Learned estimates of DFT results for materials that may not exist (not first-principles results).

According to ML-r2SCAN with HSE06 band edges, a germanium antisite on the tin site in ordered Sn0.75Ge1.25O3 (R-3) (remark: further charges may be stable) has an acceptor ionization energy (−/0) of 2.6 eV. At the ML-DFT (r2SCAN) level, W5RuMo3ZnScZr5 (F-43m) shows a plasma energy of 3.4 eV.